Q: What does ML-r²SCAN+rVV10 give for Al<sub>6</sub>AsP<sub>5</sub> (P2<sub>1</sub>, No. 4)?
A: The formation energy from the elements is -0.7 eV atom⁻¹.

Q: What does ML-r²SCAN+rVV10 with HSE06 band edges give for single-layer WSe<sub>2</sub> contacted by TiSe<sub>2</sub> (remark: this method failed a lab check)?
A: The barrier height Φ<sub>Bn</sub> is 1.8 eV.

Task: estimate the ML model of a dielectric-dependent hybrid + spin-orbit coupling result for the Ag<sub>0.5</sub>K<sub>0.5</sub>TaO<sub>3</sub>/Na<sub>0.5</sub>K<sub>0.5</sub>TaO<sub>3</sub> heterojunction on a (001) BaHf<sub>0.25</sub>Ti<sub>0.75</sub>O<sub>3</sub> substrate (remark: this method failed a lab check).
Answer: conduction band step from K<sub>0.5</sub>Ag<sub>0.5</sub>TaO<sub>3</sub> to K<sub>0.5</sub>Na<sub>0.5</sub>TaO<sub>3</sub> 0.0 eV

Task: estimate the ML-DFT-r2SCAN result for Cr<sub>10</sub>S<sub>16</sub>Sr (P-1, No. 2).
Answer: modulus of elasticity in shear 40 GPa